Within ML-r2SCAN, ReHf/Al2O3 (remark: a learned potential made the glass; this method failed a lab check) is found to have an eWF of 3.68 eV.
Within ML-r2SCAN, In3Mo/SiO2 (remark: a learned potential made the glass; this method failed a lab check) is found to have an eWF of 4.10 eV.